Within ML-r²SCAN, Sr3MgCu8 in No. 160 is found to have a daylight through a 10 nm film of 39 %. Within ML-r²SCAN, Hf2Ta6NbIr6Pd in No. 123 is found to have a daylight through a 10 nm film of 21 %. Within ML-r²SCAN, Y3Ga6CoPt11 in No. 200 is found to have a daylight through a 10 nm film of 24 %. Ra2Ga2SiGeO in No. 59 was studied in ML-r²SCAN, where its daylight through a 10 nm film equals 31 %. Ca3Cu8Ga in No. 160 was studied in ML-r²SCAN, where its daylight through a 10 nm film equals 31 %. Y2AlZn4InCu in No. 6 was studied in ML-r²SCAN, where its daylight through a 10 nm film equals 22 %. Within ML-r²SCAN, Sr3Nb4Cd11Mo6W4 in No. 12 is found to have a daylight through a 10 nm film of 19 %. Sc4PtAu3 in No. 123 was studied in ML-r²SCAN, where its daylight through a 10 nm film equals 61 %. Within ML-r²SCAN, CuSi6 in No. 125 is found to have a daylight through a 10 nm film of 22 %. LiCaY9Sc2Sn in No. 174 was studied in ML-r²SCAN, where its daylight through a 10 nm film equals 30 %. Within ML-r²SCAN, Sc3RhIn2Sn3 in No. 189 is found to have a daylight through a 10 nm film of 22 %. ZrGeRu2Rh4 in No. 156 was studied in ML-r²SCAN, where its daylight through a 10 nm film equals 13 %. SnS3Au4 in No. 139 was studied in ML-r²SCAN, where its daylight through a 10 nm film equals 37 %. Ti2CoPdN in P4/mmm was studied in ML-r²SCAN, where its daylight through a 10 nm film equals 24 %. Within ML-r²SCAN, La3Te2Au3 in No. 63 is found to have a daylight through a 10 nm film of 45 %. Within ML-r²SCAN, HfZnGa2 in No. 139 is found to have a daylight through a 10 nm film of 14 %.